Calculated results with some random noise added

* monoclinic HfO₂, hydrogen–yttrium defect pair (Hᵢ–Y_Hf): approximate HSE06 binding energy (positive if they attract) (between neutral defects) 4.9 eV
* alpha-Al₂O₃ (space group #167), hydrogen–zirconium defect pair (Hᵢ–Zr_Al): approximate HSE06 binding energy (positive if they attract) (between neutral defects) 3.37 eV
* AlN, zirconium–gallium defect pair (Zr_Al–Ga_Al): approximate HSE06 binding energy (positive if they attract) (Ga_Al(0) + Zr_Al(-1) → Ga_Al–Zr_Al(-1)) 0.05 eV
* β-Ga₂O₃ (space group #12), oxygen–silicon defect pair (Oᵢ–Si_Ga): approximate HSE06 binding energy (positive if they attract) (between neutral defects) 0.86 eV
* wurtzite GaN (space group P63mc), Ca on Ga's site next to F on N's site: approximate HSE06 binding energy (positive if they attract) (Ca_Ga(-1) + F_N(+2) → Ca_Ga–F_N(+1)) 1.91 eV
* 4H-SiC (space group P63mc), S on C's site next to interstitial C: approximate HSE06 (remark: S_C–C_i(0) has rearranged away from the named sites) binding energy (positive if they attract) (Fermi level at mid-gap) 0.95 eV